Calculated results with some random noise added

Within approximate r2SCAN, the H interstitial [+1] in monoclinic ZrO2 is found to have an energy barrier for diffusion (excluding formation) (within the (1 0 0) plane) of 0 eV.

Ge(C) diffusing via V(C) in the -2 charge state in C (Fd-3m) (diamond-cubic) was studied in approximate r2SCAN, where its long-range migration barrier (in all three dimensions) equals 8.51 eV.

Vanadium hopping between interstitial positions in rock-salt magnesium oxide (3+ charge state, unpaired electrons: 2) was studied in approximate r2SCAN meta-GGA (remark: In r2SCAN a form with the displaced host atom further from the guest, or the host further rearranged, lies up to 0.7 eV below the lowest compact form), where its migration barrier for 3D diffusion equals 0.33 eV.

Within approximate HSE06, the +2 state of interstitially diffusing Mn in hexagonal La2O3 (unpaired electrons: 5) (remark: The lowest form's or the saddle's largest moves, in the smaller cell and then in HSE06, add up to over 0.8 Å, so HSE06's value is less sure) is found to have an activation energy for migration (within the (0 0 1) plane) of 0.89 eV.

Mobile interstitial Pd in the 0 charge state in AlAs (zinc-blende) was studied in approximate r2SCAN (remark: The lowest form's or the saddle's largest moves, in the smaller cell and then in HSE06, add up to over 0.8 Å, so HSE06's value is less sure), where its kinetic barrier to long-range diffusion (in all three dimensions) equals 0.01 eV.

P in interstitial configuration carrying total charge -1 in Al2O3 (C2/m) (θ-phase) was studied in approximate HSE06 (remark: The lowest form's or the saddle's largest moves, in the smaller cell and then in HSE06, add up to over 0.8 Å, so HSE06's value is less sure), where its migration barrier (along [0 1 0]) equals 0.45 eV.

Migration of interstitial Ru in GeO2 (P3121) (α-quartz, charge +2, unpaired electrons: 2) was studied in approximate HSE06 (remark: If the spin changes on the way, to 4 unpaired electrons, the barrier in r2SCAN could be as low as 0.44 eV; If the spin changes on the way, to 4 unpaired electrons, the barrier in HSE06 could be as low as 0.42 eV), where its migration barrier (along [0 0 1]) equals 0.5 eV.

Cu on the Ti site paired with a Ti vacancy in TiN (rock-salt) was studied in approximate r2SCAN, where its activation energy for migration (in all three dimensions) equals 3.38 eV.

Cl atom at an interstitial site, q = -1 in SrTiO3 (tetragonal) was studied in approximate r2SCAN, where its long-range migration barrier (in all three dimensions) equals 1.78 eV.

Within approximate r2SCAN, the +3 state of the interstitial In atom in HfSiO4 (I41/amd) (zircon-type) is found to have a migration barrier (along [0 0 1]) of 0.43 eV.

The interstitial Mo atom in charge state +4 in ZnO (wurtzite, unpaired electrons: 2) was studied in approximate r2SCAN (remark: In r2SCAN a form with the displaced host atom further from the guest, or the host further rearranged, lies up to 0.8 eV below the lowest compact form), where its migration barrier (within the (0 0 1) plane) equals 0.82 eV.

Ru on Ta moving with a neighbouring V_Ta in bcc Ta was studied in approximate r2SCAN, where its rate-limiting migration barrier (in all three dimensions) equals 2.2 eV.